Surrogate-model predictions

CdAs2(100) (I4122) with an In(110) (I4/mmm) overlayer
functional: estimated r²SCAN+rVV10
remark: this method failed a lab check: work of separation
work of separation: 1 J/m2

Pm-3m ScPt(110) on Pm-3m ErMg(111)
functional: estimated r²SCAN+rVV10
work of separation: 2.5 J/m2

SrS(100) (Fm-3m) with a Ta2GaC(0001) (P63/mmc) overlayer
functional: estimated r²SCAN+rVV10
remark: this method failed a lab check: work of separation
work of separation: 1.2 J/m2

Cu2GeSe3(010) (Cc) with an YPt3(110) (Pm-3m) overlayer
functional: estimated r²SCAN+rVV10
remark: this method failed a lab check: work of separation
work of separation: 2.5 J/m2

YNi2(111) (Fd-3m) with a Tl(10-10) (P63/mmc) overlayer
functional: estimated r²SCAN+rVV10
work of separation: 2.3 J/m2

Si3N4(10-10) (P63/m) with a Nb3Sn(100) (Pm-3n) overlayer
functional: estimated r²SCAN+rVV10
remark: this method failed a lab check: work of separation
work of separation: 2.8 J/m2

Co(111) (Fm-3m) with a CoGa(111) (Pm-3m) overlayer
functional: estimated r²SCAN+rVV10
work of separation: 4 J/m2

Li2CN2(101) (I4/mmm) with a Nb5Si3(110) (I4/mcm) overlayer
functional: estimated r²SCAN+rVV10
remark: this method failed a lab check: work of separation
work of separation: 1.3 J/m2

BaF2(111) (Fm-3m) with a TiRe(100) (Pm-3m) overlayer
functional: estimated r²SCAN+rVV10
remark: this method failed a lab check: work of separation
work of separation: 0.9 J/m2

MnTiO3(01-12) (R-3) with an ErMg(100) (Pm-3m) overlayer
functional: estimated r²SCAN+rVV10
remark: this method failed a lab check: work of separation
work of separation: 3.1 J/m2

P63/mmc Ti(0001) on Fm-3m Co2FeAl(110)
functional: estimated r²SCAN+rVV10
work of separation: 4.9 J/m2

FePt(100) (P4/mmm) with an YSi2(10-10) (P6/mmm) overlayer
functional: estimated r²SCAN+rVV10
work of separation: 4.1 J/m2

NiAl(110) on OsO2(101) (rutile structure)
functional: estimated r²SCAN+rVV10
remark: this method has passed no lab check, and failed one on pairs that react
work of separation: 2.8 J/m2

Im-3m Ta(110) on Pm-3n V3Si(100)
functional: estimated r²SCAN+rVV10
work of separation: 4.6 J/m2

NbN(10-10) (P-6m2) with a NiB(111) (Cmcm) overlayer
functional: estimated r²SCAN+rVV10
work of separation: 2 J/m2

YCuS2(100) (Pnma) with a CuAl2(211) (I4/mcm) overlayer
functional: estimated r²SCAN+rVV10
remark: this method failed a lab check: work of separation
work of separation: 0.9 J/m2

WSi2(001) (I4/mmm) with a Nb(110) (Im-3m) overlayer
functional: estimated r²SCAN+rVV10
work of separation: 4.5 J/m2

ZrB2(0001) (P6/mmm) with a Zr5Si3(10-10) (P63/mcm) overlayer
functional: estimated r²SCAN+rVV10
work of separation: 5.1 J/m2

CrO2(100) (P42/mnm) with an AlB2(10-12) (P6/mmm) overlayer
functional: estimated r²SCAN+rVV10
work of separation: 3.2 J/m2

LaZn5(10-10) (P6/mmm) with a LaMg(100) (Pm-3m) overlayer
functional: estimated r²SCAN+rVV10
work of separation: 2.3 J/m2

SrSn2As2(0001) (R-3m) with a LaCu2(0001) (P6/mmm) overlayer
functional: estimated r²SCAN+rVV10
work of separation: 1.6 J/m2

Rb2S3(110) (Cmc21) with an In(110) (I4/mmm) overlayer
functional: estimated r²SCAN+rVV10
remark: this method failed a lab check: work of separation
work of separation: 0.3 J/m2

ScB2(11-20) (P6/mmm) with a V3Sn(100) (Pm-3n) overlayer
functional: estimated r²SCAN+rVV10
work of separation: 4.1 J/m2

PtSn(10-11) (P63/mmc) with a MnPt(001) (P4/mmm) overlayer
functional: estimated r²SCAN+rVV10
work of separation: 3.4 J/m2